Machine-learning estimates, not calculations

Crystal & Symmetry & Case & Method & Remark & Result \\
\hline
theta-Al2O3 & - & complex of S substituting for O and substitutional Cd on the Al site at nearest-neighbour separation & ML-estimated HSE06 & shallow levels aren't counted & ε(+4/+3) referenced to the valence band edge 0.33 eV \\
Si & - & Ni interstitial, q = +1, diamond-cubic & ML-predicted HSE06 & - & activation energy for migration 0.22 eV \\
zinc-blende InP & - & Ge_In-V_In pair & ML-predicted HSE06 & shallow levels aren't counted & thermodynamic +1/0 level above the valence band 0.2 eV \\
β-Ga2O3 & - & niobium atom occupying a gallium site paired with a vacancy on the oxygen site & ML-HSE06 & - & complex binding energy, Nb_Ga(0) + v_O(0) → Nb_Ga–v_O(0) 0.18 eV \\
diamond-cubic germanium & - & complex formed by substitutional Ag and substitutional vanadium & ML-predicted HSE & - & pair binding energy for neutral pair from neutral constituents (isolated defects minus complex) 1.52 eV \\
zinc-blende ZnTe & - & interstitial Mn in the first coordination shell of Hf on the Zn sublattice & ML-HSE06 & - & binding energy for E_F pinned at the conduction band's bottom 0.52 eV \\
hafnon, HfSiO4 & - & Se(O) diffusing via V(O) in charge state 0 & ML-estimated r2SCAN & - & energy barrier for diffusion (excluding formation) 4.23 eV \\
anatase TiO2 & - & C_i interstitial next to a Cr_i interstitial & ML-HSE06 & - & binding energy (positive if they attract) (C_i(+1) + Cr_i(+1) → C_i–Cr_i(+2)) 0.68 eV \\
InGaZnO4 & P2/m & Nb in interstitial configuration in charge state +5, ordered crystalline & estimated r2SCAN & - & activation energy for migration 1.71 eV \\
monoclinic ZrO2 & - & Si substituting for Zr paired with a N_i interstitial & estimated HSE06 & shallow levels aren't counted & thermodynamic charge transition level (+5/+3) from the valence band 0.5 eV \\
4H-SiC & - & nearest-neighbor pair of Mn replacing a Si atom and B substituting for Si & ML-estimated HSE06 & shallow levels aren't counted & transition level for 0/-1 relative to the VBM 1.39 eV \\
2H-AlN & - & Fe in place of one Al atom next to Mn replacing an Al atom & surrogate HSE06 & - & binding energy of the +2 complex -0.01 eV \\
baddeleyite-type HfO2 & - & nearest-neighbor pair of W on the Hf site and Ni on the Hf site & ML-estimated HSE06 & - & reaction energy gain for Ni_Hf(-2) + W_Hf(+1) → Ni_Hf–W_Hf(-1) 0.67 eV \\
β-Si3N4 & - & complex of O at a N site and substitutional Zr on the Si sublattice & ML-predicted HSE06 & - & pair binding energy at total charge +1 0.71 eV \\
wurtzite GaN & P63mc & Mg_Ga-V_Ga complex & ML-predicted HSE06 & shallow levels aren't counted & +1/0 transition level relative to the CBM (downward) 2.61 eV \\
bixbyite In2O3 & - & K_i interstitial beside gallium in place of one indium atom & ML-estimated HSE06 & - & binding energy for all-neutral constituents 0.26 eV \\
In0.5Ga0.5As, with In and Ga in alternate (001) planes (the real alloy is mostly random) & - & complex of a Cd_In substitution and a W_Ga substitution & surrogate HSE06 & - & reaction energy gain for Cd_In(-1) + W_Ga(+1) → Cd_In–W_Ga(0) 0.28 eV \\
diamond (C) & - & nearest-neighbour pair of N substituting for C and the F_i defect & estimated HSE06 & - & binding energy in the neutral charge state 5.68 eV \\
zircon, ZrSiO4 & - & La replacing a Si atom beside F in place of one O atom & ML-predicted HSE06 & shallow levels aren't counted & +2/+1 thermodynamic level below the CBM 5.85 eV \\
cubic BAs & F-43m & nearest-neighbour pair of Na at a site normally held by B and In on the B sublattice & ML-estimated HSE06 & - & fixed-charge binding energy (q = +1) 0.47 eV \\
ZnSe & F-43m & interstitial Zr atom with charge +2, zinc-blende & ML-estimated r2SCAN & - & hopping barrier for long-range diffusion 1.28 eV \\
MgO & Fm-3m & Be_Mg substitutional defect paired with a single F interstitial at nearest-neighbour distance & ML-predicted HSE06 & - & complex binding energy with E_F at mid-gap 0.7 eV \\
zinc-blende CdTe & - & nearest-neighbor pair of La substituting for Cd and As substituting for Te & ML-predicted HSE06 & - & binding energy, neutral complex from neutral partners 1.94 eV \\
α-SnO & - & As on O's site next to Ta on Sn's site & ML-predicted HSE06 & - & charge-neutral pair binding energy 1.09 eV \\